compound & space group & case & functional & remark & result \\
\hline
a-Si$_{0.6}$Al$_{0.4}$O$_{1.26}$N$_{0.36}$ & - & - & ML-r2SCAN & a learned potential made the glass & formation energy -2.5 eV/atom \\
RbLa$_2$NbO$_6$ & C2/m, No. 12 & - & ML-r2SCAN & - & energy of formation -3.3 eV per atom \\
Y5AlTe4 & C2/m & - & ML-r2SCAN & - & shear modulus 34 GPa \\
a-Ga$_{21}$In$_6$Si$_{36}$S$_{37}$ (at.%) & - & - & ML-r²SCAN with HSE06's shift & a learned potential made the glass; this method failed a lab check & estimated Tauc gap 1.3 eV \\
LiCdTlTe$_3$ & C222$_1$, No. 20 & $\mathrm{V_{Li}}$ center & an ML model of the study of a defect (r²SCAN, against HSE06's band edges) & further charges may be stable & defect's formation energy in mid-gap, under the growth that favours it 0.5 eV \\
C$_{10}$H$_{18}$CaO$_5$ & P-1, No. 2 & - & ML-r2SCAN & without LO-TO splitting & top optical phonon 3212 cm⁻¹ \\
Ta$_4$Co$_8$Pd$_3$Sn & P4/mmm, No. 123 & - & ML-r2SCAN & - & shear modulus 97 GPa \\
Ce$_3$Si$_3$Te$_7$As$_8$S$_4$ & Immm, No. 71 & - & ML-PBEsol & - & shear modulus 16 GPa \\
SrO & Fm-3m, No. 225 & vacancy-mediated oxygen self-diffusion, ion charge: -2, path: the easiest & ML-r²SCAN on a learned potential's paths & - & migration barrier 1.6 eV \\
YZn$_3$Ge$_2$Pt$_5$ & Cmcm, No. 63 & - & ML-r2SCAN & - & mean linear thermal expansion at 300 K 12 ppm/K \\
a-SiO$_2$–TiO$_2$ (81 mol% SiO$_2$, 19 mol% TiO$_2$) & - & - & ML-HSE06 & a learned potential made the glass & estimated gap with tail states 5.2 eV \\
Tb2Tm14MgZn7Ni8O48 & R-3 & at 300 K & ML-r²SCAN+U & - & isotopically pure lattice thermal conductivity 2.4 W/(m K) \\
(021)-oriented Cu$_3$TaO$_2$Se$_2$ surface & Cmm2, No. 35 & - & ML-r²SCAN+rVV10 & - & surface energy 0.6 J/m² \\
a-As$_{19}$Sb$_{11}$Se$_{70}$ (at.%) & - & - & ML-r²SCAN+D3 & a learned potential made the glass & estimated gap without tail states 1.4 eV \\
hexagonal LaSeF(10-10) with a cubic CsF(100) overlayer & - & - & ML-r²SCAN+rVV10 with HSE06 band edges & - & valence offset (film less substrate) -3.0 eV \\
(11-20)-oriented Mn$_3$Hg$_2$Rh$_{10}$Se$_5$ surface & R-3m, No. 166 & - & ML-r2SCAN & - & surface energy 1.1 J/m² \\
AgInS$_2$ & Pna2$_1$, No. 33 & $\mathrm{Mg_{In}}$ center & an ML model of the study of a defect (r²SCAN, against HSE06's band edges) & further charges may be stable & defect's formation energy in mid-gap, under the growth that favours it 0.5 eV \\
Pt & Fm-3m, No. 225 & dilute solid solution of scandium & ML-r2SCAN & - & heat of solution from its element -4.4 eV \\
Na$_4$BeZn$_3$Sb$_4$ & P6$_3$/mmc, No. 194 & $\mathrm{Sb_{i}}$ center, in the growth that favours it most & ML-r²SCAN with HSE06 band edges & further charges may be stable & formation energy with Fermi level in mid gap 2.0 eV \\
a-As$_{34}$Sb$_6$Te$_{25}$Se$_{35}$ (at.%) & - & - & ML-r²SCAN with HSE06's shift & a learned potential made the glass; this method failed a lab check & estimated Tauc gap 1.0 eV \\
Mg$_3$S$_2$Se & Cc, No. 9 & $\mathrm{Eu_{Mg}}$ center & ML-r²SCAN+rVV10 with HSE06 band edges & further charges may be stable & transition level above valence band (+1/0) 1.3 eV \\
Ho2BaZrS6 & P21/c & - & ML-HSE06 & - & energy of formation -2.1 eV per atom \\
ScSi$_2$ & Cmcm, No. 63 & - & ML-r2SCAN & - & plasma frequency 5.5 eV \\
a-As$_{46}$Te$_{40}$Se$_{14}$ (at.%) & - & - & ML-r²SCAN+D3 & a learned potential made the glass & formation energy 0.1 eV/atom \\